Predictions of a model fitted to DFT for possibly hypothetical materials.

La5As2O10F (space group C2/m) | ML-r²SCAN | bulk modulus K 94 GPa
(100)-oriented Pb2Bi2O7 surface (space group Ama2, no. 40) | ML-r²SCAN | surface energy σ 0.6 J m-2
(100)-oriented K4SeO5 surface (space group C2/c, no. 15), from the bulk band edges | ML-HSE | ionization energy 4.0 eV
YMg2Ag9 (space group R-3m, no. 166) | ML-r²SCAN | ΔHf -0.1 eV atom⁻¹
RbHgF3(100)/AlGaAs2(100) [zincblende (110)] interface, fit 2 | ML-r2SCAN+rVV10 with HSE06 band edges | VBM of RbHgF3 relative to AlGaAs2 -1.7 eV
PdCoO2 deposited on GaN(000-1) | ML-r²SCAN | interfacial energy per unit area (γ_int) -1.7 J m-2
La6GeN2Se3 (space group P3, no. 143) | ML-r2SCAN+rVV10 | plasma energy 2.0 eV
BL LaHBr2 | ML-r2SCAN+rVV10 (remark: this method failed a lab check) | interfacial work of separation 0.21 J m-2
ScGaAlN3 (space group Cc) | ML-r²SCAN | εs 11
Rh(001) on Al2O3(01−12) (corundum structure) | ML-r2SCAN+rVV10 with HSE06 band edges | n-type Schottky barrier 4.5 eV
PbZr0.5Hf0.5O3/Sr0.5Pb0.5Zr0.5Ge0.5O3 heterojunction, pseudomorphic on YLuO3(001) | an ML model of a dielectric-dependent hybrid + spin-orbit coupling (remark: this method failed a lab check) | VBM of PbZr0.5Hf0.5O3 relative to Sr0.5Pb0.5Zr0.5Ge0.5O3 0.1 eV
V8Mo (space group I4/mmm, no. 139), neutral molybdenum monovacancy, Mo-rich | ML-r²SCAN | ΔEf 3.3 eV